1. Na₆MnS₄ (P6₃mc): ML-r2SCAN ΘD from the first moment of the phonon DOS 330 K
2. Dy₂Se₃ (Fddd): ML-r²SCAN+rVV10 ΘD from the first moment of the phonon DOS 244 K
3. H (Cmce): ML-r²SCAN+rVV10 ΘD from the first moment of the phonon DOS 1893 K
4. KON7 (P4mm): ML-r2SCAN ΘD from the first moment of the phonon DOS 1129 K
5. Sr₂Pa₂O₇ (P2₁): ML-r2SCAN ΘD from the first moment of the phonon DOS 537 K
6. Ag₅Hg₆P₅Pd₄O₂₀ (P2₁2₁2₁): ML-r²SCAN+rVV10 ΘD from the first moment of the phonon DOS 687 K
7. YScCr₂O₈ (F222): ML-r2SCAN ΘD from the first moment of the phonon DOS 737 K
8. Ca₃PoO₆ (R3̄): ML-r2SCAN ΘD from the first moment of the phonon DOS 622 K
9. MnScCr₄S₈ (F4̄3m): ML-r2SCAN ΘD from the first moment of the phonon DOS 452 K
10. CaFeO₂ (Pmc2₁): ML-r2SCAN ΘD from the first moment of the phonon DOS 570 K
11. RbAs₄O₆Br (Cmc2₁): ML-r²SCAN+rVV10 ΘD from the first moment of the phonon DOS 592 K
12. Cs₃HF₂ (C222₁): ML-r²SCAN+rVV10 ΘD from the first moment of the phonon DOS 330 K
13. Ag₃PdSc₃O₈ (C2/m): ML-r2SCAN ΘD from the first moment of the phonon DOS 628 K
14. CsSrInS₃ (R3̄c): ML-r²SCAN+rVV10 ΘD from the first moment of the phonon DOS 297 K
15. LuPd₂Rh (Fm3̄m): ML-r2SCAN ΘD from the first moment of the phonon DOS 240 K
16. HfMn₂CoB₄O₂ (C2/c): ML-r²SCAN+U ΘD from the first moment of the phonon DOS 821 K
17. AgCoF3 (P4/mmm): ML-r²SCAN+U ΘD from the first moment of the phonon DOS 402 K
18. B₄TeO₈ (C2/c): ML-r2SCAN ΘD from the first moment of the phonon DOS 1219 K
19. Te₆As₂P₄Se₃ (Cc): ML-r²SCAN+rVV10 ΘD from the first moment of the phonon DOS 300 K
20. Mg₃AlN (Cmcm): ML-r2SCAN ΘD from the first moment of the phonon DOS 541 K
21. Ge4Te3S (R3m): ML-r²SCAN+rVV10 ΘD from the first moment of the phonon DOS 223 K
22. Ac4N2S3 (Pnnm): ML-r2SCAN ΘD from the first moment of the phonon DOS 370 K
23. RbFeTe₂ (C2/c): ML-r²SCAN+rVV10 ΘD from the first moment of the phonon DOS 208 K
24. ThSnSe4 (C2/m): ML-r²SCAN+rVV10 ΘD from the first moment of the phonon DOS 230 K